Machine-learning estimates, not calculations

1. polar orthorhombic HfO2, F on O's site next to interstitial N: ML-HSE06 binding energy, neutral complex from neutral partners 3.53 eV